Estimates, from a fitted model

Columns: ML-estimated atomic volume Ω [Å³ per atom]; ML-estimated melting temperature T_m [kelvins]; ML-estimated Debye temperature θ_D [K]; ML-estimated Young modulus [GPa]
PrSmAgSe3 | 25.2, 1529, 221, 74
BaH8V5SCl3O | 12.99, 1114, 346, 67
Ca6Na2Nb2P2O17 | 13.01, 1693, 475, 114
Ba2Mo3H10WOF2 | 11.83, 915, 286, 67
Rb2ScGe4S10Cl | 25.9, 1010, 234, 34.6
Sr2NiO2Co2Se2 | 16.66, 1473, 242, 92
Ca3BiGaO6 | 14.16, 1631, 385, 117
AlBi2O2FCl4 | 19.95, 792, 217, 54